Predictions of a model fitted to DFT for possibly hypothetical materials (not simulated directly):

amorphous SiO2/HfO2 gate stack with 10.9×10¹⁴ cations/cm² in its 50% Ce–50% Na oxide dipole layer
functional: ML-DFT (r2SCAN)
remark: a learned potential made the glass; this method failed a lab check; the HfO2 is largely crystalline
shift in threshold voltage: -0.973 V

NaF2Cl (space group Pnma), (111) surface
functional: ML-r2SCAN+rVV10
IP: 7.11 eV

Ge-doped Co at 800 K
functional: ML-DFT (r2SCAN)
segregation free energy at grain boundaries (ΔF_seg): -0.32 eV

K3VO3 (space group C2/m)
functional: ML-r2SCAN+U
remark: without LO-TO splitting
highest phonon wavenumber at q = 0 (without LO–TO splitting): 722 cm⁻¹

antimony triiodide (0001) [R-3]/NaScO2 (10-14) [R-3m] interface
functional: ML-r2SCAN+rVV10
remark: this method failed a lab check
work per unit area to separate the interface into two free surfaces: 0.26 J m⁻²

PmY6AlNi2Se14 (space group P63)
functional: ML-hybrid DFT (HSE06)
remark: 4f levels left out
predicted band-gap energy: 2.17 eV

amorphous Si0.85La0.15O0.558N0.911
functional: ML-r2SCAN+rVV10
remark: a learned potential made the glass
material density: 3.56 g/cc

amorphous Si0.7Mg0.3O1.7 on 4H-SiC
functional: ML-r2SCAN with hybrid band edges
remark: a learned potential made the glass; this method failed a lab check
electron injection barrier: 2.34 eV

Pd3Zn in contact with amorphous zirconia
functional: ML-DFT (r2SCAN)
remark: a learned potential made the glass
unrelaxed work of separation: 1.15 J m⁻²

Li2FeF5 (space group No. 62)
functional: ML-hybrid DFT (HSE06)
high-frequency dielectric constant: 2.27

amorphous Ti82H18 (ρ = 1.886 g/cm³)
functional: ML-r2SCAN+rVV10
remark: a learned potential made the glass
formation energy E_f: -0.03 eV/atom

Mg6HfO8 (space group No. 225), point defect Au_Hf, at the allowed chemical potentials that minimize its formation energy
functional: ML-r2SCAN with HSE06 band edges
remark: further charges may be stable
energy of defect formation with the Fermi level at the gap centre: 1.57 eV

GaAs1−xSbx (x = 0.25)/In0.5Al0.375Ga0.125P heterojunction (substrate: GaAs(001))
functional: ML-HSE06 + spin-orbit coupling
remark: this method failed a lab check
ΔE_v (GaAs0.75Sb0.25 relative to In0.5Al0.375Ga0.125P): 1.08 eV

C10H10Cl2N2O8 (space group P21/c)
functional: ML-hybrid DFT (HSE06)
high-frequency dielectric constant: 2.79

Mg4SnS6 (space group No. 9)
functional: ML-DFT (r2SCAN)
predicted band-gap energy: 2.69 eV

LaLuZr2O7 (space group P21)
functional: ML-r2SCAN+U
bulk modulus B: 164 GPa

LaMn2SnAs (space group P4/nmm)
functional: ML-DFT (r2SCAN)
shear modulus μ: 39.1 GPa

CaMg4F10 (space group No. 5)
functional: ML-DFT (r2SCAN)
low-frequency dielectric constant: 6.22

Cu2MgPSe2Sb2 (space group No. 5)
functional: ML-DFT (r2SCAN)
low-frequency dielectric constant: 14.6

amorphous Ga0.8Zr0.2O0.97N0.42/monolayer molybdenum ditelluride
functional: ML-r2SCAN with hybrid band edges
remark: a learned potential made the glass; this method failed a lab check
electron injection barrier: 0.20 eV

amorphous Pr0.8Si0.2O1.16N0.29/4H-SiC
functional: ML-r2SCAN with hybrid band edges
remark: a learned potential made the glass; this method failed a lab check; 4f levels left out
electron injection barrier: 0.40 eV

Fm-3m NaCl(110) on P-43m Cu3TaTe4(110), fit 2
functional: ML-r2SCAN+rVV10
remark: this method failed a lab check
work per unit area to separate the interface into two free surfaces: 0.50 J m⁻²

In0.5625Al0.4375As0.4375Sb0.5625/In0.0625Al0.9375As0.125Sb0.875 heterojunction (substrate: ZnTe(001))
functional: ML-HSE06 + spin-orbit coupling
remark: this method failed a lab check
ΔE_c (In0.0625Al0.9375As0.125Sb0.875 relative to In0.5625Al0.4375As0.4375Sb0.5625): 0.49 eV

a-SiO2/(Lu,Ba)O_x/a-HfO2 (Lu:Ba = 75:25 in the interlayer)
functional: ML-DFT (r2SCAN)
remark: a learned potential made the glass; this method failed a lab check; the HfO2 is largely crystalline
shift in threshold voltage: -0.580 V

Ag3TaSeS3 (space group R3m)
functional: ML-hybrid DFT (HSE06)
high-frequency dielectric constant: 4.42

Na2PtSe2 (space group Cmc21), As on Se's site
functional: ML-r2SCAN with HSE06 band edges
remark: further charges may be stable
(-/0) CTL above the VBM: 1.12 eV

monolayer zirconium diselenide/tungsten (100)
functional: ML-r2SCAN+rVV10 with HSE06 band edges
remark: this method failed a lab check
electron injection barrier: 0.36 eV

Zn2NiO3 (space group No. 164)
functional: ML-r2SCAN+U
predicted band-gap energy: 2.06 eV

Hf3CdSn3MoF24 (space group No. 7)
functional: ML-hybrid DFT (HSE06)
high-frequency dielectric constant: 2.48

InxAl1−xP (x = 0.6875)/InAs1−xPx (x = 0.8125) heterojunction (substrate: In0.6875Ga0.3125As(001))
functional: ML-HSE06 + spin-orbit coupling
remark: this method failed a lab check
ΔE_c (InAs0.1875P0.8125 relative to In0.6875Al0.3125P): -0.48 eV

Ca3WSe6 (space group P21/c), Fe on Ca's site, in the growth that favours it most
functional: ML-r2SCAN with HSE06 band edges
remark: further charges may be stable
energy of defect formation with the Fermi level at the gap centre: 0.69 eV

(120)-oriented Zr4W3Re5 surface (space group No. 6)
functional: ML-DFT (r2SCAN)
surface energy σ: 3.08 J m⁻²